Estimated by a model fitted to DFT

At the estimated r²SCAN level, Mo_i migration in AlN (q=+4) shows a migration barrier of 2.12 eV. According to ML-r²SCAN, Cl_i migration in bulk 2H-MoS2 (#194) (q=+1) has a migration barrier of 0.73 eV.